compound; space group; method; elastic constant C11 [GPa]
CrFe6Al; P4/mmm; ML-DFT (r2SCAN); 225
VAlO₄; C2/m, no. 12; ML-DFT (r2SCAN); 310